Machine-learning estimates, not calculations

{"formula": "La (001)/Ta-terminated ε-TaN-type TaN (0001)", "xc": "ML-estimated r2SCAN+rVV10", "remark": "this method has passed no lab check, and failed one on pairs that react", "work of separation [J/m²]": 3.57}